Surrogate-model predictions

When Ca(001) on top of KMgF₃(110) is calculated with ML-estimated r²SCAN+rVV10 (remark: this method failed a lab check: a work of adhesion's change between two substrates), the W_sep is 0.62 J/m2.
When orthorhombic Zn₂SnO₄(001) [spinel (100)]/cubic CsF(100) is calculated with ML-estimated r²SCAN+rVV10, the W_sep is 0.94 J/m2.
When Fd-3m Bi2Ir2O7(100) on C2221 Y3TaO7(010) is calculated with ML-estimated r²SCAN+rVV10 (remark: this method failed a lab check: work of separation), the W_sep is 1.35 J/m2.
We ran ML-estimated r²SCAN+rVV10 on fcc Ag(110)/β-ZrMo₂O₈(001) (remark: this method failed a lab check: work of separation) and found that its W_sep is 0.72 J/m2.